Note: every value here is a machine-learned estimate of the named method's result; none was calculated or measured. Some random noise has been added.

Next is the first-neighbour pair formed by a single Sb atom replacing Ge and one Sc atom in place of a host Ge atom in SiGe (F-43m), where ML-estimated HSE06 puts the binding energy (separated minus paired, all defects neutral) at 1.2 eV.
With ML-estimated HSE06, the pair dissociation energy (energy needed to split the neutral pair into isolated neutral defects) for F at a site normally held by Ge paired with Co occupying one Ge site at nearest-neighbour distance in SiGe, ordered as zinc blende (the real alloy is random) is 1.1 eV.
The ML-estimated HSE06 functional places the pairwise binding energy for SiGe, ordered as zinc blende (the real alloy is random) with one Cr atom in an interstitial position sitting right next to substitutional Re on the Ge site (remark: all defects neutral) at 1.7 eV.
According to ML-estimated HSE06, the defect-pair binding energy (all species neutral, positive for attraction) for interstitial Cr with a single W interstitial as its nearest neighbour in Si (Fd-3m) equals 0.89 eV.
The entry for a pair of adjacent defects in SiGe comprising substitutional As on the Si site and a single Pd interstitial records the ML-estimated HSE06 pair binding energy (neutral charge states, negative if unbound) as 0.7 eV.
